{"formula": "a-Si₀.₇₄Al₀.₁₆Sr₀.₁O₁.₈₂", "xc": "ML-DFT (r2SCAN)", "remark": "a learned potential made the glass", "estimated band gap including tail states [eV]": 4.59}
{"formula": "F in hcp Co at 700 K", "xc": "ML-DFT (r2SCAN)", "GB segregation free energy [eV]": -1.12}
{"formula": "SrRuZn3", "sg": "Pm-3m", "case": "(110) surface", "xc": "ML-DFT (r2SCAN)", "surface formation energy [J/m2]": 1.07}
{"formula": "In3La2Sr2(11-20)", "sg": "No. 166", "xc": "ML-DFT (r2SCAN)", "vacuum work function [eV]": 3.13}